Estimated by a model fitted to DFT

[ML-estimated r2SCAN+rVV10] Fd-3m LaMg2(100) on P63/mmc Dy(0001): ideal work of separation (W_sep) = 2.01 J/m2
[ML-estimated r2SCAN+rVV10] F-43m BeSe(110) on P4/nmm Ba2OTe(001): ideal work of separation (W_sep) = 0.32 J/m2
[ML-estimated r2SCAN+rVV10] Fd-3m Si(110) on F-43m TbNiSb(110): ideal work of separation (W_sep) = 2.14 J/m2
[ML-estimated r2SCAN+rVV10] P6322 Ni3N (11-21)/Pm-3m LaZn (110): ideal work of separation (W_sep) = 3.25 J/m2
[ML-estimated r2SCAN+rVV10] I4/mcm Ba3SiO5(001) on R-3m NaRhO2(10-14): ideal work of separation (W_sep) = 0.75 J/m2
[ML-estimated r2SCAN+rVV10] Pm-3m BaZrO3 (100)/R-3m RbHoS2 (0001): ideal work of separation (W_sep) = 0.38 J/m2
[ML-estimated r2SCAN+rVV10] Pnma Ir2Si(001) on R-3m RbTmO2(10-11) (remark: this method failed a lab check: work of separation): ideal work of separation (W_sep) = 0.93 J/m2
[ML-estimated r2SCAN+rVV10] P4/mbm Nb3Si2 (110)/P3221 SiO2 (01-11) (remark: this method failed a lab check: work of separation): ideal work of separation (W_sep) = 2.12 J/m2
[ML-estimated r2SCAN+rVV10] P63/m Nb3Se4 (10-10)/P-3m1 Ba3MgNb2O9 (11-20) (remark: this method failed a lab check: work of separation): ideal work of separation (W_sep) = 1.46 J/m2
[ML-estimated r2SCAN+rVV10] I-4 Ni3P (110)/R-3m La2GeI2 (0001) (remark: this method failed a lab check: work of separation): ideal work of separation (W_sep) = 0.39 J/m2
[ML-estimated r2SCAN+rVV10] R-3m MoB2(01-12) on P-6m2 WC(10-10): ideal work of separation (W_sep) = 3.97 J/m2
[ML-estimated r2SCAN+rVV10] Pm-3n V3Sn (100)/Pm-3m TlCl (110) (remark: this method failed a lab check: work of separation): ideal work of separation (W_sep) = 1.15 J/m2
[ML-estimated r2SCAN+rVV10] P63/mmc Ta2AlC (0001)/I4/mcm KN3 (100) (remark: this method failed a lab check: work of separation): ideal work of separation (W_sep) = 1.11 J/m2
[ML-estimated r2SCAN+rVV10] Pm-3m TmIn3 (100)/P42/mnm TiO2 (100) (remark: this method failed a lab check: work of separation): ideal work of separation (W_sep) = 1.54 J/m2
[ML-estimated r2SCAN+rVV10] P4/mbm Nb3B2 (100)/I-42d CdSnP2 (101) (remark: this method failed a lab check: work of separation): ideal work of separation (W_sep) = 2.93 J/m2
[ML-estimated r2SCAN+rVV10] P63/mmc Ru2B3 (10-12)/Pm-3m LiTl (110): ideal work of separation (W_sep) = 2.48 J/m2